As discussed, the ML-estimated ionisation potential of AlP2I9 is 5.72 eV.